| Compound | Space group | Method | Result |
|---|---|---|---|
| Al₃Mg₂Pt₂Zn₆Zr₉ | Fmm2, orthorhombic | ML-DFT (r2SCAN) | Poisson ratio 0.301 |
| Al₆Ca₂Ga₃ | P6̄2m, hexagonal | ML-DFT (r2SCAN) | states at Fermi level 0.274 per eV per atom |
| AlCa₂NdO₅ | Cmc2₁, orthorhombic | ML-r2SCAN and r2SCAN+rVV10 | birefringence 0.049 |
| Bi3As5O12 | I-43m | ML-r2SCAN shifted to the HSE06 gap | predicted onset above band gap 0.053 eV |